| Crystal | Space group | System | Functional | Remark | Result |
|---|---|---|---|---|---|
| monoclinic calcium gallate | - | - | ML-r2SCAN, quasi-harmonic to first order | - | mean linear thermal expansion coefficient at 300 K from r2SCAN 8 ppm/°C |
| ordered In$_{0.75}$Ga$_{1.25}$O$_3$ | Ia$\bar{3}$d | H$_\text{i}$ center | an ML model of the study of a defect (r2SCAN, against HSE06's band edges) | further charges may be stable | energy of formation of the defect with the Fermi energy at the gap centre, in the growth limit that favours it -0.3 eV |
| Al$_2$InP$_3$(11$\bar{2}$0) surface | P3m1 | - | ML-DFT (r2SCAN) | - | E$_{vac}$ − E$_{VBM}$ 5.7 eV |
| ordered CdTe$_{0.75}$S$_{0.25}$ | Pmm2 | In$_\text{Cd}$ center, Δμ at the growth limit of lowest defect ΔH$_f$ | ML-r2SCAN+rVV10 with HSE06 band edges | further charges may be stable | defect formation energy E^f for a mid-gap Fermi level -0.1 eV |
| Y$_2$Ca$_3$Sb$_4$ | P2$_1$2$_1$2$_1$ | - | ML-r2SCAN and r2SCAN+rVV10 | - | static relative permittivity 23 |
| Rb$_2$B$_6$Se$_9$ | P$\bar{3}$ | - | ML-hybrid DFT (HSE06) | - | predicted band gap 3.2 eV |
| Cu$_5$Pt$_{27}$(102) surface | I4/mmm | - | ML-DFT (r2SCAN) | - | electron work function 5.5 eV |
| Zn$_2$Ni$_5$Si | I4/mmm | - | ML-DFT (r2SCAN) | - | elastic shear modulus 77 GPa |